Learned estimates of DFT results for possibly hypothetical materials.

Sr2PdSi (Amm2)
functional: ML-r²SCAN
maximum plasma frequency: 4.47 eV

Al3Sr7Ga4 (C2/m)
functional: ML-r²SCAN
maximum plasma frequency: 2.21 eV

TaAl7VAg2 (Pnma)
functional: ML-r²SCAN
maximum plasma frequency: 3.58 eV

Au6Ag2Bi (C2/m)
functional: ML-r²SCAN
maximum plasma frequency: 6.09 eV

Sr2PdZn2 (Immm)
functional: ML-r²SCAN
maximum plasma frequency: 5.15 eV

VMo5Al2 (P-4m2)
functional: ML-r²SCAN
maximum plasma frequency: 3.40 eV

Sr2AuIn2 (Amm2)
functional: ML-r²SCAN
maximum plasma frequency: 5.27 eV

Ni3Mo2Cr2 (C2/m)
functional: ML-r²SCAN
maximum plasma frequency: 2.97 eV

La6Al5 (Pmmm)
functional: ML-r²SCAN
maximum plasma frequency: 2.55 eV

Al8C3As4 (R-3m)
functional: ML-r²SCAN
maximum plasma frequency: 2.14 eV

HfZr4TiB12 (P-1)
functional: ML-r2SCAN+rVV10
maximum plasma frequency: 4.16 eV

Ir4VTe4 (I4/m)
functional: ML-r²SCAN
maximum plasma frequency: 2.94 eV

SiZn3Al12 (P4/mmm)
functional: ML-r²SCAN
maximum plasma frequency: 9.93 eV

CaAu4InGa2 (R-3m)
functional: ML-r²SCAN
maximum plasma frequency: 6.90 eV

NpPd2Sn2 (I4/mmm)
functional: ML-r²SCAN
maximum plasma frequency: 4.98 eV

In4IrSnN (Cmcm)
functional: ML-r²SCAN
maximum plasma frequency: 4.19 eV

CePd2Ag2 (P4/nmm)
functional: ML-r²SCAN
maximum plasma frequency: 3.80 eV

Zr3PdRh2Zn3 (P-62m)
functional: ML-r²SCAN
maximum plasma frequency: 4.34 eV

MnFe3Rh4 (R-3m)
functional: ML-r²SCAN
maximum plasma frequency: 4.50 eV

Sr2AuAl7 (P-4m2)
functional: ML-r²SCAN
maximum plasma frequency: 4.72 eV

Y5Co6 (Cmmm)
functional: ML-r²SCAN
maximum plasma frequency: 2.05 eV

LaAg4As2 (P4_2/mnm)
functional: ML-r²SCAN
maximum plasma frequency: 4.06 eV

Lu5Sc15Cd3In9 (R3m)
functional: ML-r²SCAN
maximum plasma frequency: 1.57 eV

Sr3Zn6InGa7Au6 (C2)
functional: ML-r²SCAN
maximum plasma frequency: 5.56 eV